Rough figures, taken from calculations and perturbed at random

approximate HSE06 predicts that the Si vacancy directly beside C substituting for Si in β-Si3N4 (remark: the host may rearrange around C_Si–v_Si(-1); C_Si–v_Si can rearrange into a lower defect; v_Si can rearrange into a lower defect) has a pair binding energy (C_Si(0) + v_Si(-1) → C_Si–v_Si(-1)) of 2.02 eV.

approximate HSE06 predicts that the first-neighbour pair formed by Mg occupying one Si site and Ga at a site normally held by Si in low quartz (SiO2) (remark: the host may rearrange around Mg_Si(0)) has an energy released by the reaction Ga_Si(0) + Mg_Si(0) → Ga_Si–Mg_Si(0) of 2.51 eV.

approximate HSE06 predicts that Ge on C's site next to Si on C's site in diamond has a binding energy of the neutral pair of -2.65 eV.

approximate HSE06 gives substitutional F on the O sublattice next to a Li atom occupying a Ga site in β-Ga2O3 a binding energy (positive if they attract) (F_O(+1) + Li_Ga(-2) → F_O–Li_Ga(-1)) of 1.7 eV.

approximate HSE06 predicts that substitutional germanium on the silicon sublattice next to a chlorine interstitial in diamond cubic Si (Fd-3m) (remark: at or just beyond a band edge in HSE06) has a transition level above valence band (0/-1) of 1.54 eV.

approximate HSE06 gives W atom at an interstitial site, q = +2 in wurtzite GaN (unpaired electrons: 2) a migration barrier (within the (0 0 1) plane) of 1.41 eV.

approximate r2SCAN gives the Mo_W-V_W pair in bcc W an energy barrier for diffusion (excluding formation) (in all three dimensions) of 1.87 eV.

approximate r2SCAN gives Fe in interstitial configuration, q = 0 in Y2O3 (bixbyite, unpaired electrons: 2) a long-range migration barrier (in all three dimensions) of 0.9 eV.

approximate HSE06 predicts that a vacant O site beside an O vacancy in polar orthorhombic HfO2 has a binding energy evaluated at mid-gap of -0.26 eV.

approximate HSE06 predicts that Ga at a Sn site in tetragonal SnO has a E_C − ε(0/-1) of 0.09 eV.

approximate r2SCAN predicts that interstitial lithium diffusion in Al2O3 (R-3c) (corundum, charge +1) has a migration enthalpy (within the (0 0 1) plane) of 2.7 eV.

approximate r2SCAN predicts that interstitial Zn diffusion in Sc2O3 (Ia-3) (bixbyite, charge 0) has a hopping barrier for long-range diffusion (in all three dimensions) of 0.41 eV.